CaY2S4 [Cmcm, orthorhombic], interstitial hydrogen atom | ML-HSE06 (remark: further charges may be stable) | (+/0) defect level below the bottom of the conduction band: 0.0 eV
melilite-type Ba2ZnGe2O7, nitrogen on the germanium site | ML-HSE06 (remark: further charges may be stable) | (+/0) defect level below the bottom of the conduction band: 2.8 eV
Rb2Pd3Se4 [Fddd, orthorhombic], interstitial germanium atom | ML-DD-RSH-CAM (remark: further charges may be stable) | (+/0) defect level below the bottom of the conduction band: 1.2 eV
LiAuF4 [C2/c], Br on F's site | ML-r²SCAN with HSE06 band edges (remark: further charges may be stable) | (+/0) defect level below the bottom of the conduction band: 3.4 eV
SnSb3P3Se2 [P-6], P vacancy | ML-HSE06 (remark: further charges may be stable) | (+/0) defect level below the bottom of the conduction band: 0.3 eV
BaSc2Si3O10 [P21/m, monoclinic], zirconium on the scandium site | ML-r²SCAN with HSE06 band edges (remark: further charges may be stable) | (+/0) defect level below the bottom of the conduction band: 1.3 eV
Ba3Ga2F12 [Pnnm], interstitial F | ML-r²SCAN with HSE06 band edges (remark: further charges may be stable) | (+/0) defect level below the bottom of the conduction band: 7.1 eV
ordered ZnSe0.75S0.25 [R3m, rhombohedral], aluminum on the zinc site | ML-HSE06 (remark: further charges may be stable) | (+/0) defect level below the bottom of the conduction band: 0.0 eV
dimagnesium carbide (Mg2C) [Fm-3m, cubic], interstitial lithium atom | ML-r²SCAN with HSE06 band edges (remark: further charges may be stable) | (+/0) defect level below the bottom of the conduction band: 0.0 eV
Ca2Sb2O7 [Imma], interstitial H | ML-DD-RSH-CAM (remark: further charges may be stable) | (+/0) defect level below the bottom of the conduction band: 0.5 eV
lithium hexathiohypodiphosphate (Li4P2S6) [P-3m1, trigonal], arsenic on the sulfur site | ML-HSE06 (remark: further charges may be stable) | (+/0) defect level below the bottom of the conduction band: 2.4 eV
Be2GeSiP4 [I-4], Nb on Si's site | ML-HSE06 (remark: further charges may be stable) | (+/0) defect level below the bottom of the conduction band: 1.1 eV
CdBeSe2 [I-42d], Cd on Se's site | ML-HSE06 (remark: further charges may be stable) | (+/0) defect level below the bottom of the conduction band: 0.9 eV
Ba4MgSi2N6 [Fddd, orthorhombic], lanthanum on the barium site | ML-HSE06 (remark: further charges may be stable) | (+/0) defect level below the bottom of the conduction band: 0.0 eV
NdPS [Pnma, orthorhombic], chlorine on the sulfur site | ML-DD-RSH-CAM (remark: further charges may be stable; 4f levels left out) | (+/0) defect level below the bottom of the conduction band: 0.0 eV
MgHfN2 [I41/amd, tetragonal], aluminum on the magnesium site | ML-HSE06 (remark: further charges may be stable) | (+/0) defect level below the bottom of the conduction band: 0.0 eV
BaMo4O8(PO4)2 [I-42m, tetragonal], cobalt on the molybdenum site | ML-DD-RSH-CAM (remark: further charges may be stable) | (+/0) defect level below the bottom of the conduction band: 3.2 eV
Ca3BeO4 [Pmn21, orthorhombic], fluorine on the oxygen site | ML-HSE06 (remark: further charges may be stable) | (+/0) defect level below the bottom of the conduction band: 0.3 eV
MgCd2BeTe4 [I-4, tetragonal], aluminum on the beryllium site | ML-r²SCAN+rVV10 with HSE06 band edges (remark: further charges may be stable) | (+/0) defect level below the bottom of the conduction band: 0.1 eV
magnesium selenide (MgSe) [P63mc, hexagonal], bromine on the selenium site | ML-HSE06 (remark: further charges may be stable) | (+/0) defect level below the bottom of the conduction band: 0.1 eV
InGa3O6 [P-1], Ge on Ga's site | ML-HSE06 (remark: further charges may be stable) | (+/0) defect level below the bottom of the conduction band: 0.0 eV
calcium thiogallate (CaGa2S4) [Fddd, orthorhombic], nickel on the gallium site | ML-r²SCAN with HSE06 band edges (remark: further charges may be stable) | (+/0) defect level below the bottom of the conduction band: 3.5 eV
Be7Cu2Hg2Te8Se2 [P-1, triclinic], interstitial copper | ML-HSE06 (remark: further charges may be stable) | (+/0) defect level below the bottom of the conduction band: 0.4 eV
BeSiAs2 [I-42d, tetragonal], chromium on the beryllium site | ML-r²SCAN with HSE06 band edges (remark: further charges may be stable) | (+/0) defect level below the bottom of the conduction band: 1.2 eV
CaTiTeO6 [P312, trigonal], nitrogen on the oxygen site | ML-r²SCAN with HSE06 band edges (remark: further charges may be stable) | (+/0) defect level below the bottom of the conduction band: 2.9 eV
tellurium (Te) [P3121, trigonal], interstitial hydrogen atom | ML-HSE06 (remark: further charges may be stable) | (+/0) defect level below the bottom of the conduction band: 0.0 eV
RbHfF5 [Cmce], Nb on Hf's site | ML-DD-RSH-CAM (remark: further charges may be stable) | (+/0) defect level below the bottom of the conduction band: 4.8 eV
dysprosium antimonide (DySb) [F-43m, cubic], tin on the dysprosium site | ML-r²SCAN+rVV10 with HSE06 band edges (remark: further charges may be stable; 4f levels left out) | (+/0) defect level below the bottom of the conduction band: 0.8 eV
RuBiS [P21/c, monoclinic], chlorine on the sulfur site | ML-HSE06 (remark: further charges may be stable) | (+/0) defect level below the bottom of the conduction band: 0.1 eV
ordered Mg0.25Zn0.75O [Cm, monoclinic], interstitial hydrogen atom | ML-DD-RSH-CAM (remark: further charges may be stable) | (+/0) defect level below the bottom of the conduction band: 0.3 eV
ordered Mg0.5Zn0.5S [P-4m2, tetragonal], aluminum on the zinc site | ML-HSE06 (remark: further charges may be stable) | (+/0) defect level below the bottom of the conduction band: 0.0 eV
MgB2N2 [Cmce, orthorhombic], vanadium on the magnesium site | ML-r²SCAN with HSE06 band edges (remark: further charges may be stable) | (+/0) defect level below the bottom of the conduction band: 1.5 eV